Neural-network predictions for known or invented materials (not simulated directly):

We ran ML-r2SCAN meta-GGA on Hf₅Si₃ on top of O-terminated diamond(111) and found that its interface energy is -5.62 J/m².
We ran ML-r2SCAN meta-GGA on VB on top of Ga₂AsP(001) and found that its interface energy is 2.02 J/m².
When RhSn₂ on top of Si(100) is calculated with ML-r2SCAN meta-GGA, the interface energy is 0.70 J/m².
We ran ML-r2SCAN meta-GGA on Zr₆FeAl₂ on top of Si(111) and found that its interface energy is -0.33 J/m².
When Ca2In on AlGaN2(000-1) is calculated with ML-r2SCAN meta-GGA, the interface energy is 0.89 J/m².
When Ti₃Au on top of AlN(000-1) is calculated with ML-r2SCAN meta-GGA, the interface energy is 1.76 J/m².
When NbB on top of Ge(110) is calculated with ML-r2SCAN meta-GGA, the interface energy is 1.46 J/m².
When Bi on In2AsP(110) is calculated with ML-r2SCAN meta-GGA, the interface energy is 0.53 J/m².
We ran ML-r2SCAN meta-GGA on Sc₅Si₃ on top of Si(100), with Al segregation and found that its interface energy is 0.75 J/m².
When MoRh₃ on top of BAs(001) is calculated with ML-r2SCAN meta-GGA, the interface energy is 0.93 J/m².
We ran ML-r2SCAN meta-GGA on VPt on top of InP(110) and found that its interface energy is 0.73 J/m².
When Pt3Sn on AlGaN2(0001) is calculated with ML-r2SCAN meta-GGA, the interface energy is 0.96 J/m².